LiBBr4 in P1, #1
functional: ML-r²SCAN+rVV10
E_f: -0.93 eV/atom

LaPt2O4 in I41/a
functional: ML-DFT (r2SCAN)
E_f: -1.77 eV/atom